Machine-learning estimates, not calculations

{"formula": "Na(110) on Zr-ended SrZrO3(101) (orthorhombic perovskite structure)", "xc": "ML-estimated r2SCAN+rVV10", "remark": "this method failed a lab check: a work of adhesion's change between two substrates", "work of separation W_sep [J m⁻²]": 0.72}
{"formula": "Pd₄S(110)/CaCd₂P₂(0001)", "xc": "ML-estimated r2SCAN+rVV10", "remark": "this method failed a lab check: work of separation", "work of separation W_sep [J m⁻²]": 2.2}
{"formula": "P-3m1 Ni2In3(01-11) on Fm-3m Co2FeAl(100)", "xc": "ML-estimated r2SCAN+rVV10", "work of separation W_sep [J m⁻²]": 2.84}
{"formula": "Pd₃S(001)/HfRu(110)", "xc": "ML-estimated r2SCAN+rVV10", "work of separation W_sep [J m⁻²]": 3.41}
{"formula": "Rh(111) on SnO2-ended BaSnO3(001) (cubic perovskite structure)", "xc": "ML-estimated r2SCAN+rVV10", "remark": "this method failed a lab check: a work of adhesion's change between two substrates", "work of separation W_sep [J m⁻²]": 1.98}
{"formula": "Pt(001) on Ti-ended Ti2SnC(0001) (211 MAX structure)", "xc": "ML-estimated r2SCAN+rVV10", "remark": "this method has passed no lab check, and failed one on pairs that react", "work of separation W_sep [J m⁻²]": 6.58}
{"formula": "V₈N(100)/PtGe₂(110)", "xc": "ML-estimated r2SCAN+rVV10", "work of separation W_sep [J m⁻²]": 4.44}
{"formula": "Y₂BiO₂(103)/CuAu(101)", "xc": "ML-estimated r2SCAN+rVV10", "work of separation W_sep [J m⁻²]": 1.52}